ML estimates for materials that may not exist (not first-principles results).

Formula; Space group; System; Method; Remark; Result
Mo₁₀Sr₉BaO₄₀; I-4, no. 82; -; ML-r2SCAN; -; shear modulus G 30.5 GPa
WVCsO₆; Imma, no. 74; (001) surface plane; ML-r2SCAN; -; surface energy γ 0.57 J/m^2
ZnSe/ZnTe₀.₅₆₂₅S₀.₄₃₇₅ interface, (110) orientation, at the in-plane lattice constant of GaAs; -; -; ML-HSE06+SOC; this method failed a lab check; valence band offset of ZnSe with respect to ZnS₀.₄₃₇₅Te₀.₅₆₂₅ -0.65 eV
SrMn2F6; Ccce; -; ML-r²SCAN+U; -; predicted band gap 3.94 eV
Sn₃Zn₃Y₉Te₆P₇; I-4m2, no. 119; -; ML-r²SCAN+rVV10; -; intraband plasma frequency 2.75 eV
Li₂SiSe₃; Cmc2₁, no. 36; -; ML-r2SCAN; -; shear modulus G 14.7 GPa
In7Si6Sb5As2; P41212; -; ML-r²SCAN+rVV10; -; hole effective mass 0.47 m0
BiBaO₂F; P2₁/m, no. 11; F self-interstitial (Fᵢ); ML-DD-RSH-CAM; further charges may be stable; E(+/0) - E_VBM 1.33 eV
WO₃(001) on top of CsN₃(112); -; -; ML-r²SCAN+rVV10 with HSE06 band edges; -; valence band offset of WO₃ with respect to CsN₃ -1.74 eV
Nb5GaSb2; I4/mcm; neutral Sb vacancy, Sb-rich; ML-r²SCAN+rVV10; -; defect formation energy 3.49 eV
CaBaGe; P4/nmm, no. 129; (001) surface plane; ML-RPBE; -; RPBE adsorption energy of H 0.26 eV
TiIr₃/AlAs(110) Schottky junction; -; -; ML-r2SCAN; -; interfacial energy 0.82 J/m^2
GaSiO; R-3m, no. 166; -; ML-r2SCAN; -; ion-clamped dielectric constant (r²SCAN) 6.91
KNb₀.₅Ta₀.₅O₃/SrHf₀.₅Zr₀.₅O₃ interface, (001) orientation, at the in-plane lattice constant of SrZr₀.₅Hf₀.₅O₃; -; -; an ML model of a dielectric-dependent hybrid+SOC; this method failed a lab check; conduction band offset of SrZr₀.₅Hf₀.₅O₃ with respect to KTa₀.₅Nb₀.₅O₃ 2.46 eV
Sr₂H₃Br; P-3m1, no. 164; -; ML-r2SCAN; -; optical permittivity ε_opt 3.88
W₄Nb₄GaCs₃O₂₄; P1, no. 1; neutral O-site vacancy (V_{O}), O-rich conditions; ML-r2SCAN; -; defect formation energy 4.45 eV
Ga₀.₁₈₇₅Al₀.₈₁₂₅P/Ga₀.₃₇₅Al₀.₆₂₅P interface, (110) orientation, at the in-plane lattice constant of Al₀.₆₈₇₅Ga₀.₃₁₂₅P; -; -; ML-HSE06+SOC; this method failed a lab check; conduction band offset of Al₀.₆₂₅Ga₀.₃₇₅P with respect to Al₀.₈₁₂₅Ga₀.₁₈₇₅P 0.11 eV
amorphous In68Sn17Ga15 oxide; -; -; ML-r²SCAN+rVV10; a learned potential made the glass; energy of formation -1.80 eV/atom
ZrTaAl amorphous alloy (atomic ratio Zr:Ta:Al = 50:30:20); -; -; ML-r2SCAN; "a learned potential made the glass; the modulus is about 15% above a fully relaxed glass's"; E 99 GPa
TiCuP₂Se₆ in bilayer form; -; -; ML-r²SCAN+rVV10; this method failed a lab check; W_sep 0.278 J/m^2
Al₂NiFe; Fm-3m, no. 225; (111) surface plane; ML-r2SCAN; -; surface energy γ 2.27 J/m^2
a-SiMgTeOx (Si:Mg:Te = 75:19:6); -; -; ML-r²SCAN+rVV10; a learned potential made the glass; E 68 GPa
CoBiNaS₃; P2₁/m, no. 11; -; ML-r²SCAN+rVV10; -; hole effective mass 2.10 m0
Pd2Ga on SiGe(110); -; -; ML-r²SCAN with HSE06 band edges; this method failed a lab check; barrier height ΦBn 0.73 eV